Surrogate-model predictions

When Sr on Hf's site next to W on Hf's site in polar orthorhombic HfO2 (space group Pca21) is calculated with estimated HSE06 (remark: shallow levels aren't counted), the +2/0 level below the conduction band minimum is 5.21 eV.